ML estimates for possibly hypothetical materials

ML-r²SCAN with HSE06's shift gives a-Sn₀.₃₆Al₀.₃₅Zn₀.₂₉O₁.₅₃₅ (remark: a learned potential made the glass; this method failed a lab check) a predicted Tauc gap of 2.90 eV. ML-r²SCAN with HSE06's shift gives a-HfZrOxNy (Hf:Zr = 85:15, O:N = 62:38) (remark: a learned potential made the glass; this method failed a lab check) a predicted Tauc gap of 3.38 eV.